{"formula": "MgMn3Rh12", "sg": "I4/m", "xc": "ML-DFT-r2SCAN", "elastic constant (C44) [GPa]": 140.1}
{"formula": "Zr2Y2O5S2", "sg": "I4/mmm", "xc": "ML-DFT-r2SCAN", "elastic constant (C44) [GPa]": 43.5}
{"formula": "Ni2CoFe5InN2", "sg": "P4/mmm", "xc": "ML-DFT-r2SCAN", "elastic constant (C44) [GPa]": 67.6}
{"formula": "ScSi2Ru3", "sg": "R-3m", "xc": "ML-DFT-r2SCAN", "elastic constant (C44) [GPa]": 67.8}
{"formula": "Rh4Ni3Ti", "sg": "P3m1", "xc": "ML-DFT-r2SCAN", "elastic constant (C44) [GPa]": 79.5}
{"formula": "ordered ScRhIn0.5Al1.5", "sg": "Cm", "xc": "ML-DFT-r2SCAN", "elastic constant (C44) [GPa]": 69.0}
{"formula": "Sc2Se2Te", "sg": "Immm", "xc": "ML-DFT-r2SCAN", "elastic constant (C44) [GPa]": 21.1}
{"formula": "In4Zn2Sc5La5Si4", "sg": "P4/mmm", "xc": "ML-DFT-r2SCAN", "elastic constant (C44) [GPa]": 44.5}
{"formula": "In2AlRb9Te6Se3", "sg": "C2/m", "xc": "ML-DFT-r2SCAN", "elastic constant (C44) [GPa]": 6.6}
{"formula": "Hf5C6", "sg": "Cmmm", "xc": "ML-DFT-r2SCAN", "elastic constant (C44) [GPa]": 173.9}
{"formula": "BaAg2BFe4", "sg": "I-42m", "xc": "ML-DFT-r2SCAN", "elastic constant (C44) [GPa]": 29.6}
{"formula": "GaRh3Ni", "sg": "Cmcm", "xc": "ML-DFT-r2SCAN", "elastic constant (C44) [GPa]": 113.8}
{"formula": "Mn2NiHg2BiH6F12", "sg": "P-1", "xc": "ML-r²SCAN+U", "elastic constant (C44) [GPa]": 13.3}
{"formula": "Ba5As2OSe", "sg": "Cmc21", "xc": "ML-r²SCAN+rVV10", "elastic constant (C44) [GPa]": 13.4}
{"formula": "Zn2Cu3Sr", "sg": "Fmmm", "xc": "ML-DFT-r2SCAN", "elastic constant (C44) [GPa]": 31.4}
{"formula": "Y3AsS6", "sg": "Cmc21", "xc": "ML-r²SCAN+rVV10", "elastic constant (C44) [GPa]": 19.7}
{"formula": "V4AuC2Cu", "sg": "P-6m2", "xc": "ML-DFT-r2SCAN", "elastic constant (C44) [GPa]": 78.0}
{"formula": "LuIr2B2C", "sg": "P3m1", "xc": "ML-DFT-r2SCAN", "elastic constant (C44) [GPa]": 68.6}
{"formula": "MnRuMoZr", "sg": "F-43m", "xc": "ML-DFT-r2SCAN", "elastic constant (C44) [GPa]": 67.7}
{"formula": "Y6As2PSe3", "sg": "C2/m", "xc": "ML-DFT-r2SCAN", "elastic constant (C44) [GPa]": 72.8}
{"formula": "SrZnSe2O8", "sg": "R-3", "xc": "ML-r²SCAN+U", "elastic constant (C44) [GPa]": 33.3}
{"formula": "Sr3TaO5", "sg": "Immm", "xc": "ML-DFT-r2SCAN", "elastic constant (C44) [GPa]": 46.4}
{"formula": "Y3Rb3Cs4Fr2F18", "sg": "Cc", "xc": "ML-DFT-r2SCAN", "elastic constant (C44) [GPa]": 11.4}
{"formula": "Ta3ZrGe2", "sg": "Fmm2", "xc": "ML-DFT-r2SCAN", "elastic constant (C44) [GPa]": 118.1}